ML-r²SCAN predicts that TiGe$_{2}$O$_{6}$ (C2/c) has a polaronic binding energy of a conduction electron of 324 meV.

ML-r²SCAN+U gives YReO$_{4}$ (I4$_{1}$md) an energy by which FM order is favored over the best competing order of -1 meV per magnetic atom.